Surrogate-model predictions

crystal, functional, work of separation W_sep [J/m^2]
hexagonal Zn(0001) deposited on body-centered cubic K(111), estimated r2SCAN+rVV10, 0.73
Pm-3m Ti3InN(111) on P-31m Ta2N(0001), estimated r2SCAN+rVV10, 5.07